Approximate values: calculated results with some random noise added.

[approximate r²SCAN] The segregation energy (from the interior of Al0.5Ga0.5As) for Fe in place of Al or Ga at the interface of Al0.5Ga0.5As on GaAs(001) (1.56×10¹⁴ per cm²) is about 0.0 eV.
As for interstitial Cl at the Al₀.₂₅Ga₀.₇₅N/GaN(0001) interface (2D concentration of 2.85×10¹⁴ atoms per cm²) (remark: a nearly equal site gives another shift), the segregation energy (from the interior of Al0.25Ga0.75N) with approximate HSE06 comes out at 0.02 eV.
In approximate r²SCAN, the segregation energy (from the interior of GaAs) associated with interfacial Be occupying Ga or In lattice sites in the In₀.₅Ga₀.₅P/GaAs(001) heterostructure (2D concentration of 0.78×10¹⁴ atoms per cm²) is -0.1 eV.
Estimated segregation energy (from the interior of Si) for the Cl interstitial at the interface between Ge and the Si(111) substrate (2D concentration of 1.95×10¹⁴ atoms per cm²) (remark: another sort of site lies lower) (approximate r²SCAN): -0.22 eV.
System: substitutional S on the N site at the Al₀.₂₅Ga₀.₇₅N/GaN(0001) interface (2D concentration of 2.85×10¹⁴ atoms per cm²); functional: approximate r²SCAN; segregation energy (from the interior of Al0.25Ga0.75N): about -0.09 eV.
Note on interstitial Cl at the In₀.₂₅Ga₀.₇₅N/GaN(0001) interface (2D concentration of 2.85×10¹⁴ atoms per cm²): segregation energy (from the interior of GaN) with approximate r²SCAN is -1.2 eV.
Evaluating the segregation energy (from the interior of Si) for the Si₀.₇₅Ge₀.₂₅/Si(110) heterostructure with an interfacial Ge or Si atom replaced by Mg (2D concentration of 1.19×10¹⁴ atoms per cm²) (remark: another sort of site lies lower; the alloy is an ordered stand-in) with approximate r²SCAN gives about -0.20 eV.
In this work, the segregation energy (from the interior of Ge) for substitutional As on Ge or Si sites at the Ge/Si₀.₂₅Ge₀.₇₅(001) interface (2D concentration of 1.59×10¹⁴ atoms per cm²) (remark: the alloy is an ordered stand-in) at the approximate HSE06 level is about -0.1 eV.
Going by approximate HSE06, the segregation energy (from the interior of Si) for Ga_Ge or Ga_Si at the Ge/Si(111) interface (2D concentration of 1.95×10¹⁴ atoms per cm²) should be about -0.5 eV.
In the case of P_Ge or P_Si at the Ge/Si(001) interface (2D concentration of 1.69×10¹⁴ atoms per cm²), the segregation energy (from the interior of Ge) from approximate HSE06 is -0.29 eV.
According to approximate HSE06, the segregation energy (from the interior of GaAs) for interfacial Sb occupying As or P lattice sites in the In₀.₅Ga₀.₅P/GaAs(001) heterostructure (2D concentration of 1.56×10¹⁴ atoms per cm²) equals about -0.05 eV.
In the approximate r²SCAN description of F as an interstitial at the interface of Si on Si0.75Ge0.25(001) (0.83×10¹⁴ per cm²) (remark: the alloy is an ordered stand-in), the segregation energy (from the interior of Si0.75Ge0.25) is about 0.00 eV.
Here the segregation energy (from the interior of GaP) for interstitial bromine at the interface of GaP grown on (001)-oriented silicon (2D concentration of 1.69×10¹⁴ atoms per cm²) is given by approximate HSE06 as about -0.45 eV.
The approximate HSE06 prediction for the segregation energy (from the interior of In0.5Al0.5As) of interfacial C occupying As or P lattice sites in the In₀.₅Al₀.₅As/InP(001) heterostructure (2D concentration of 1.43×10¹⁴ atoms per cm²) is about 0.2 eV.
